Estimated by a model fitted to DFT

formula	system	theory	binding energy (positive if they attract) (In_Zr(0) + Ti_Zr(0) → In_Zr–Ti_Zr(0)) [eV]
monoclinic ZrO2	Ti_Zr substitution beside an In_Zr substitution	ML-predicted HSE06	0.22